Surrogate-model predictions

[ML-HSE06] cuprite Cu2O (Pn-3m), diffusion of interstitial Sn, +2 charge state: migration barrier = 0.6 eV
[ML-predicted r2SCAN] 4H-SiC (P6_3mc), diffusion of interstitial Nb, -1 charge state: migration barrier = 2.52 eV